Surrogate-model predictions (not simulated directly)

At the ML-PBEsol level, the (112) surface of Sc3IrAg [Cmcm] shows a work function of 3.50 eV.
At the ML-r2SCAN level, a ScZr2N4(001) slab [I-42d] shows a work function of 4.20 eV.